Approximate values from a learned model for known or invented materials (not first-principles results):

With ML-DD-r2SCANH with spin-orbit coupling, we obtain for K<sub>3</sub>Al<sub>4</sub>TlSe<sub>8</sub> (P-1, no. 2) a predicted E<sub>gap</sub> of 4.1 eV.
With ML-r2SCAN meta-GGA, we obtain for SrCuAl (Imma) a predicted E<sub>gap</sub> of 0.0 eV.